Estimates, from a fitted model

For each compound: ML-estimated thermal conductivity k [W/m·K]; ML-estimated enthalpy of formation from the elements [eV/at.]
AgYSO: 2.00 -2.19
Rb3Ga2Ag5Te4Se3: 0.330 -0.62
Ba4FeTaO8 (barium iron tantalum oxide): 1.65 -2.98
P2S3: 2.91 -0.25
Ag5Li3Ga6Se13: 0.79 -0.68
Ga0.9866Ta0.3947Bi0.0987Nb0.5Cr0.02O4: 2.03 -2.56
CaNbTlSnO7: 1.42 -2.28
Bi2PF11: 0.75 -2.55